Learned estimates of DFT results for possibly hypothetical materials (not calculations)

NiAl(110) on TiO2(001) (brookite structure) by ML-r2SCAN+rVV10 (remark: this method failed a lab check) => reversible work per unit area to separate the interface into two free surfaces 1.12 J/m2
cubic Ag3VTe4 (space group P-43m, no. 215), v_Ag center by ML-r2SCAN+rVV10 with HSE06 band edges (remark: further charges may be stable) => charge-state transition level (0/-1) referenced to the VBM 0.08 eV